Approximate values: calculated results with some random noise added.

The approximate dielectric-dependent hybrid with spin–orbit coupling prediction for the conduction band lineup (KNbO3 measured from LaAl0.75Lu0.25O3) of the junction between LaAl0.75Lu0.25O3 and KNbO3 on a (001) SrTiO3 substrate (remark: this method failed a lab check: barrier for electrons) is about -3.42 eV.
Applied to a-Pt0.50Si0.50/Si interface model 1 with Sb_Si in plane 1 (site 1, 4 Si in the first shell), approximate r²SCAN (VASP, relaxed) gives the electron injection barrier shift as -0.2 eV.
The approximate r2SCAN value of the 3D migration barrier for Si-vacancy-assisted migration of Si-site Bi in 3C-silicon carbide (F-43m, q=0, unpaired electrons: 1) (remark: The lowest form's or the saddle's largest moves, in the smaller cell and then in HSE06, add up to over 0.8 Å, so HSE06's value is less sure) is 5.8 eV.
The approximate HSE06 value of the E_mig within the (0 0 1) plane for Al-vacancy-assisted migration of Al-site Ca in corundum aluminium oxide (R-3c, q=-4) (remark: 2 of the search's elastic bands or relaxations gave no result, which could hide a lower path; The guest and the vacancy have formal charges of one sign, so they may repel, and be kept together only by the definition) is about 2.0 eV.
